Surrogate-model predictions

Calculations on interstitial Fe next to interstitial O in α-quartz SiO2 [P3221] with surrogate HSE06 yield a binding energy (positive if they attract) (Fe_i(0) + O_i(-1) → Fe_i–O_i(-1)) of 2.82 eV. With surrogate HSE06, we obtain for Ge on Si's site next to interstitial Be in beta-Si3N4 [P63/m] a binding energy (positive if they attract) (Fermi level at mid-gap) of 0.61 eV. Calculations on H migration by the interstitial mechanism in ZnTe [F-43m] (zinc-blende, charge -1) with ML-predicted r²SCAN yield a migration barrier of 0.93 eV. Calculations on Te migration by the vacancy mechanism in ZrSiO4 [I41/amd] (zircon-type, on O's site, paired with a vacancy of O, charge 0) with ML-predicted HSE06 yield a migration barrier of 4.38 eV. Calculations on Cl_{O}–Ga_{O} in zinc oxide with estimated HSE06 yield a binding energy (positive if they attract) (Cl_O(+1) + Ga_O(+1) → Cl_O–Ga_O(+2)) of -0.14 eV. With surrogate HSE06, we obtain for Mn_{Zr}–N_{O} in monoclinic zirconia [P21/c] (remark: shallow levels aren't counted) a transition level above valence band (+4/+3) of 1.17 eV. Calculations on Ag on Ga's site next to In on Ga's site in wurtzite GaN [P63mc] with estimated HSE06 yield a binding energy (positive if they attract) (Ag_Ga(-1) + In_Ga(0) → Ag_Ga–In_Ga(-1)) of 0.02 eV. Calculations on Fe_{Ga}–Ti_{Ga} in beta-gallium oxide with surrogate HSE06 yield a binding energy (positive if they attract) (between neutral defects) of 0.29 eV. Calculations on Cd_{Al}–Cu_{i} in rhombohedral lanthanum aluminate with surrogate HSE06 yield a binding energy (positive if they attract) (Cd_Al(-1) + Cu_i(+1) → Cd_Al–Cu_i(0)) of 0.42 eV. Calculations on Al_{Hf}–Fe_{Hf} in monoclinic hafnium oxide [P21/c] with estimated HSE06 (remark: shallow levels aren't counted) yield a transition level above valence band (-1/-2) of 1.54 eV. Calculations on interstitial Bi (Bi_{i}) diffusion in bulk 2H-tungsten disulfide (+1 charge state) with surrogate r²SCAN yield a migration barrier of 1.27 eV. With surrogate HSE06, we obtain for the Cu–vacancy pair moving on the Mg sublattice in magnesium oxide (-3 charge state) a migration barrier of 1.77 eV. With ML-HSE06, we obtain for the Sn–vacancy pair moving on the Si sublattice in 3C-silicon carbide (+4 charge state) a migration barrier of 6.55 eV. Calculations on Pt migration by the interstitial mechanism in BAs [F-43m] (zinc-blende, charge 0) with ML-estimated r²SCAN yield a migration barrier of 1.18 eV. With ML-HSE06, we obtain for Nb_{Y}–S_{O} in cubic yttrium oxide [Ia-3] a binding energy (positive if they attract) (Nb_Y(0) + S_O(-1) → Nb_Y–S_O(-1)) of 0.83 eV. With estimated HSE06, we obtain for Ti on Zn's site next to W on Ga's site in InGaZnO4 [P2/m] (an ordered alloy) a binding energy (positive if they attract) (between neutral defects) of -0.39 eV. With estimated HSE06, we obtain for Fe on Al's site next to Ge on Al's site in α-Al2O3 [R-3c] a binding energy (positive if they attract) (between neutral defects) of 2.32 eV. Calculations on Ge_{Cu}–Y_{Cu} in cuprous oxide [Pn-3m] with surrogate HSE06 (remark: shallow levels aren't counted) yield a transition level above valence band (+3/+2) of 0.51 eV. With surrogate HSE06, we obtain for Al_{C}–Cr_{i} in carbon [Fd-3m] a binding energy (positive if they attract) (Fermi level at the valence band's top) of 2.34 eV. With ML-estimated HSE06, we obtain for Pt_{Si}–Cu_{i} in silicon (remark: shallow levels aren't counted) a transition level above valence band (+1/0) of 0.47 eV. Calculations on Si_{In}–Be_{i} in indium phosphide with ML-predicted HSE06 yield a binding energy (positive if they attract) (Si_In(+1) + Be_i(+2) → Si_In–Be_i(+3)) of -0.59 eV. With ML-r²SCAN, we obtain for interstitial Cr (Cr_{i}) diffusion in gallium arsenide (+2 charge state) a migration barrier of 0.7 eV. With ML-HSE06, we obtain for Pt on Ge's site next to Sb on Ge's site in diamond-cubic Ge [Fd-3m] a binding energy (positive if they attract) (Pt_Ge(0) + Sb_Ge(+1) → Pt_Ge–Sb_Ge(+1)) of 0.26 eV. With surrogate HSE06, we obtain for interstitial Fe (Fe_{i}) diffusion in ordered ferroelectric HZO (+3 charge state) a migration barrier of 2.56 eV. Calculations on Be on Al's site next to Cu on Al's site in zinc-blende AlAs [F-43m] with surrogate HSE06 (remark: shallow levels aren't counted) yield a transition level above valence band (-2/-3) of 1.4 eV. Calculations on interstitial Ar (Ar_{i}) diffusion in aluminum nitride (neutral) with surrogate r²SCAN yield a migration barrier of 1.14 eV. Calculations on As_{Hf}–In_{Si} in hafnium silicate [I41/amd] with estimated HSE06 yield a binding energy (positive if they attract) (between neutral defects) of 4.15 eV. Calculations on interstitial Cr (Cr_{i}) diffusion in rutile tin dioxide (+1 charge state) with ML-predicted HSE06 yield a migration barrier of 0.38 eV. With surrogate r²SCAN, we obtain for interstitial Br (Br_{i}) diffusion in anatase titanium dioxide (+3 charge state) a migration barrier of 1.32 eV. With ML-predicted HSE06, we obtain for the Ge–vacancy pair moving on the Cd sublattice in cadmium telluride (neutral) a migration barrier of 1.68 eV. Calculations on Fe_{In}–P_{O} in bixbyite indium oxide [Ia-3] with surrogate HSE06 (remark: shallow levels aren't counted) yield a transition level below conduction band (0/-1) of 0.07 eV. With ML-estimated HSE06, we obtain for B-site Cu neighboring B-site Na in BN (boron nitride) [F-43m] a binding energy (positive if they attract) (Cu_B(-1) + Na_B(-1) → Cu_B–Na_B(-2)) of 0.46 eV.